Estimates, from a fitted model

Columns: ML-estimated lattice parameter [ångströms]; ML-estimated volume per atom [Å^3]; ML-estimated bulk modulus B [gigapascals]; ML-estimated isotropic shear modulus [gigapascals]
tetragonal CrAg$_{3}$Br$_{0.1}$Cl$_{0.9}$O$_{4}$ (P4/nmm, #129) is 7.5 16.10 52 12
Ge0.8C0.2S2 (P3221) is 6.4 23.9 18.4 12
Cd0.98Ag0.02 (P63/mmc) is 3.35 21.5 47.3 20
cubic Ni$_{0.86}$Au$_{0.14}$ (Fm$\bar{3}$m, #225) is 4.81 11.75 183 71
tetragonal Ni$_{17}$Al$_{9}$La$_{2}$ (I4/mcm, #140) is 7.5 13.41 140 70
rhombohedral CaNaCs$_{3}$Cl$_{6}$ (R$\bar{3}$c, #167) is 11.3 32.5 18.4 10
cubic AlRuY$_{4}$ (F$\bar{4}$3m, #216) is 12.4 25.5 70 30
tetragonal Sr$_{2}$CsSb$_{3}$O$_{10}$ (P4/mmm, #123) is 5.29 14.69 112 66
cubic Tm$_{0.6}$Pr$_{0.4}$P (Fm$\bar{3}$m, #225) is 4.94 23.2 91 58
cubic NbC$_{2}$ (Fd$\bar{3}$m, #227) is 4.59 9.55 297 210
cubic Nb$_{0.279}$Mo$_{0.6149}$W$_{0.1171}$Co$_{1.989}$ (Fd$\bar{3}$m, #227) is 7.2 12.35 252 110
hexagonal Pd$_{2}$In$_{3}$Yb (P6/mmm, #191) is 7.6 20.7 96 38
tetragonal Er$_{9}$As$_{5}$O$_{5}$ (P4/n, #85) is 7.0 19.70 95 54
rhombohedral Gd$_{0.81}$Y$_{0.19}$Ni$_{3}$ (R$\bar{3}$m, #166) is 5.12 14.59 129 57
hexagonal Ga$_{2}$ZnP$_{2}$ (P6$_{3}$/mmc, #194) is 3.83 19.53 70 44
Na2NiGe3S8 (Fd-3m) is 10.3 22.0 32.3 14
hexagonal Ti$_{2.96}$Tl$_{0.784}$Al$_{0.196}$Si$_{0.06}$ (P6$_{3}$/mmc, #194) is 6.24 17.76 110 49
hexagonal Fe$_{2}$GaSm (P6$_{3}$/mmc, #194) is 5.59 17.32 93 45
tetragonal Sn$_{0.6}$Ru$_{0.4}$SiS$_{4}$ (I4$_{1}$/amd, #141) is 8.8 23.9 26.3 17
cubic Ba$_{0.1}$Eu$_{0.9}$TeO$_{3}$ (Pm$\bar{3}$m, #221) is 7.5 15.42 87 38
cubic BiNiNd (F$\bar{4}$3m, #216) is 6.6 23.4 81 43
cubic TiNbY$_{2}$N$_{7}$ (Fd$\bar{3}$m, #227) is 7.5 11.82 173 100
MnNi2C (Fm-3m) is 5.11 10.16 172 59
tetragonal HGdO$_{2}$ (I4$_{1}$/amd, #141) is 5.13 11.47 104 47